ordered SrCdTe0.5Se1.5 in C2 by ML-HSEsol -> E_form -1.34 eV/atom
CdNaKTe2 in Cmc21 by ML-r2SCAN+rVV10 -> elastic shear modulus 11.0 GPa
amorphous germanium-antimony-tellurium (29 at.% Ge, 12 at.% Sb and 59 at.% Te) by ML-r2SCAN with HSE06's shift (remark: a learned potential made the glass; this method failed a lab check) -> estimated Tauc-plot optical bandgap 0.49 eV
CuZn(110) on Al2O3(100) (β-gallia structure) by ML-r2SCAN+rVV10 with HSE06 band edges -> Schottky barrier height for electrons 3.01 eV